Estimated by a model fitted to DFT

With ML-predicted HSE06, we obtain for the Co_i defect in the first coordination shell of B on the Si sublattice in zinc-blende SiGe (F-43m) (an ordered alloy) a binding energy for E_F pinned at the valence band's top of 0.5 eV. With ML-estimated HSE06, we obtain for a complex of Li on the Ga site and a Fe interstitial in wurtzite GaN a fixed-charge binding energy for Li_Ga(-1) + Fe_i(+1) → Li_Ga–Fe_i(0) of 2.89 eV. Calculations on the B_Al-C_Al pair in wurtzite AlN with surrogate HSE06 yield a binding energy for B_Al(0) + C_Al(-1) → B_Al–C_Al(-1) of 0.93 eV. Calculations on the 1NN complex of an interstitial H atom with substitutional Se on the O site in rutile SnO2 with ML-predicted HSE06 yield a neutral complex dissociation energy of 0.15 eV. With ML-predicted HSE06, we obtain for the Be_Ga-Mn_i pair in zinc-blende GaSb (F-43m) a binding energy evaluated at the valence band's top of 0.67 eV. Calculations on an extra O atom between lattice sites with O substituting for Si as its nearest neighbour in diamond cubic Si (Fd-3m) with surrogate HSE06 yield a binding energy when E_F lies at the conduction band's bottom of 1.26 eV. With ML-predicted HSE06, we obtain for Ba on Y's site next to Lu on Y's site in cubic Y2O3 a fixed-charge binding energy for Ba_Y(+1) + Lu_Y(0) → Ba_Y–Lu_Y(+1) of 0.27 eV. Calculations on the nearest-neighbour configuration of substitutional Re on the Zn site and a single S atom replacing O in zincite (ZnO) with ML-estimated HSE06 yield a binding energy of the complex formed via Re_Zn(+2) + S_O(0) → Re_Zn–S_O(+2) of 0.01 eV. Calculations on the Li_Hf-Zn_Zr complex in Hf0.5Zr0.5O2 in hafnia's polar orthorhombic form, with Hf and Zr in alternate (001) planes with ML-HSE06 yield a E_B (neutral) of 1.29 eV. Calculations on Cl on O's site next to Lu on Ga's site in β-Ga2O3 with ML-HSE06 yield a fixed-charge binding energy for Cl_O(+1) + Lu_Ga(0) → Cl_O–Lu_Ga(+1) of -0.18 eV. Calculations on a Cu interstitial paired with a H atom at an interstitial site in α-quartz SiO2 (P3221) with surrogate HSE06 yield an energy lowering upon pairing, Cu_i(+1) + H_i(+1) → Cu_i–H_i(+2) of -1.08 eV. With ML-predicted HSE06, we obtain for the first-neighbour pair formed by Y on the In sublattice and one Na atom in place of a host In atom in zinc-blende InP an equilibrium binding energy at the valence band's top of 0.13 eV. Calculations on the nearest-neighbour pair of the C-on-O substitution and one O atom in an interstitial position in α-Al2O3 with surrogate HSE06 yield a binding energy (positive if they attract) (C_O(0) + O_i(0) → C_O–O_i(0)) of 3.3 eV. Calculations on Mo on Zn's site next to interstitial N in zinc-blende ZnSe with ML-estimated HSE06 yield a charge-conserving binding energy for Mo_Zn(0) + N_i(-1) → Mo_Zn–N_i(-1) of 0.6 eV. With ML-estimated HSE06, we obtain for substitutional As on the Hf sublattice paired with an extra, interstitial H atom in monoclinic HfO2 a neutral complex dissociation energy of 3.28 eV. Calculations on an As_Si substitution next to magnesium replacing a silicon atom in 4H-SiC with ML-HSE06 yield a binding energy evaluated at the valence band's top of -0.15 eV.